Machine-learning estimates, not calculations

α-Al2O3 [R-3c], extra O atom between lattice sites as a nearest neighbour of the F_i defect by surrogate HSE06 => stabilization energy of the pair in F_i(-1) + O_i(-2) → F_i–O_i(-3) 0.03 eV
3C-SiC, complex of C substituting for Si and a Na atom at an interstitial site by estimated HSE06 => energy gain upon C_Si(0) + Na_i(+1) → C_Si–Na_i(+1) 0.32 eV
HfO2 [Pca21], Na_Hf-Na_Hf pair by surrogate HSE06 => charge-conserving binding energy for Na_Hf(-1) + Na_Hf(-1) → Na_Hf–Na_Hf(-2) 1.07 eV
zinc-blende GaAs, complex of F at an As site and a P_Ga substitution by ML-estimated HSE06 => binding energy with pair and constituents neutral 1.92 eV
wurtzite AlN, vacancy of N next to interstitial Ni by ML-HSE06 => binding energy (attraction positive) for v_N(-2) + Ni_i(0) → v_N–Ni_i(-2) 2.19 eV
zinc-blende InP, Ni_i interstitial beside an extra, interstitial hydrogen atom by surrogate HSE06 => binding energy (positive if they attract) (Fermi level at the valence band's top) -0.37 eV
silicon, nearest-neighbor pair of In on the Si site and Ag in place of one Si atom by estimated HSE06 => binding energy (positive if they attract) (Fermi level at mid-gap) 0.97 eV
alpha-quartz SiO2, Li-on-Si substitution and substitutional B on the Si site side by side by ML-estimated HSE06 => pair binding energy (B_Si(-1) + Li_Si(-3) → B_Si–Li_Si(-4)) -2.13 eV